Estimates for ideal, clean interfaces

crystal  theory  remark  result
Pm-3n Mo3Ge(100) on Cmcm Ca3VN3(100)  ML-r2SCAN+rVV10  this method failed a lab check: work of separation  work per unit area to separate the interface into two free surfaces 1.85 J m⁻²
YAg(100) [Pm-3m]/InNbO4(110) [P2/c] interface  ML-r2SCAN+rVV10  this method failed a lab check: work of separation  work per unit area to separate the interface into two free surfaces 3.29 J m⁻²
Ir(111) [Fm-3m]/ScB2(11-20) [P6/mmm] interface  ML-r2SCAN+rVV10  -  work per unit area to separate the interface into two free surfaces 5.13 J m⁻²
KSmS2(0001) [R-3m]/Tl2PtCl6(111) [Fm-3m] interface  ML-r2SCAN+rVV10  -  work per unit area to separate the interface into two free surfaces 0.43 J m⁻²
Fm-3m ScSb(100) on P213 OsSi(100)  ML-r2SCAN+rVV10  this method failed a lab check: work of separation  work per unit area to separate the interface into two free surfaces 2.45 J m⁻²
LaNi2(100) [Fd-3m]/Na3AgO2(001) [Ibam] interface  ML-r2SCAN+rVV10  this method failed a lab check: work of separation  work per unit area to separate the interface into two free surfaces 1.66 J m⁻²
interface between Al(111) and WB(112)  ML-r2SCAN+rVV10  this method has passed no lab check, and failed one on pairs that react  reversible work per unit area to separate the interface into two free surfaces 2.93 J m⁻²
Pd4S(100) [P-42_1c]/YZn(110) [Pm-3m] interface  ML-r2SCAN+rVV10  -  work per unit area to separate the interface into two free surfaces 4.04 J m⁻²
Ag2BaSnSe4(001) [I222]/ZnF2(110) [P4_2/mnm] interface  ML-r2SCAN+rVV10  -  work per unit area to separate the interface into two free surfaces 0.37 J m⁻²
Fm-3m Au(100) on Fm-3m Co2MnGe(100)  ML-r2SCAN+rVV10  -  work per unit area to separate the interface into two free surfaces 3.69 J m⁻²
P63/mmc Ti2GaN(0001) on Im-3m Nb(111)  ML-r2SCAN+rVV10  -  work per unit area to separate the interface into two free surfaces 4.01 J m⁻²
P63/mmc Ta2AlC(0001) on I4/mcm Zr2Ni(101)  ML-r2SCAN+rVV10  -  work per unit area to separate the interface into two free surfaces 4.25 J m⁻²
P-3m1 Pr2O3(0001) on I-42d MgGeP2(110)  ML-r2SCAN+rVV10  -  work per unit area to separate the interface into two free surfaces 1.19 J m⁻²
TaP(101) [I4_1md]/MnF2(101) [P4_2/mnm] interface  ML-r2SCAN+rVV10  this method failed a lab check: work of separation  work per unit area to separate the interface into two free surfaces 1.22 J m⁻²
CdSnP2(110) [I-42d]/InGaP2(100) [P-4m2] [zincblende (110)] interface  ML-r2SCAN+rVV10  -  work per unit area to separate the interface into two free surfaces 1.75 J m⁻²
P63/mmc Co(10-10) on R32 Ni3Se2(10-11)  ML-r2SCAN+rVV10  -  work per unit area to separate the interface into two free surfaces 2.32 J m⁻²